Machine-learning estimates, not calculations

Ga on Zr's site next to In on Zr's site in monoclinic ZrO2 (space group P21/c) was studied in ML-DFT-HSE06, where its binding energy (positive if they attract) (Fermi level at the host's own trapped hole's level) equals 0.98 eV.

Within ML-predicted DFT-r2SCAN, As migration by the vacancy mechanism in BeO (space group P63mc) (wurtzite, on O's site, paired with a vacancy of O, charge +1) is found to have a migration barrier of 3.29 eV.

Within surrogate DFT-HSE06, Se at the O position next to the F interstitial in baddeleyite-type HfO₂ is found to have a binding energy (positive if they attract) (Fermi level at the conduction band's bottom) of 0.47 eV.

Within estimated DFT-HSE06, Sc on Zn's site next to interstitial O in InGaZnO4 (space group P2/m) (an ordered alloy) is found to have a binding energy (positive if they attract) (between neutral defects) of 0.6 eV.

Within surrogate DFT-HSE06, C at the O position next to the N interstitial in zircon-type HfSiO₄ (remark: shallow levels aren't counted) is found to have a transition level above valence band (+2/+1) of 3.03 eV.

Se at the O position next to Zn at the La position in A-type La₂O₃ was studied in surrogate DFT-HSE06 (remark: shallow levels aren't counted), where its transition level above valence band (+7/+5) equals 0.31 eV.

Hf migration by the interstitial mechanism in AlN (space group P63mc) (wurtzite, charge +2) was studied in estimated DFT-r2SCAN, where its migration barrier equals 1.89 eV.

Within ML-estimated DFT-HSE06, Sn at the B position next to the Na interstitial in zinc-blende BN (remark: shallow levels aren't counted) is found to have a transition level above valence band (+1/0) of 4.16 eV.